Q: What does ML-r2SCAN+rVV10 give for the Cs₂As₆Te (110) surface in Cm?
A: The ionization energy is 3.95 eV.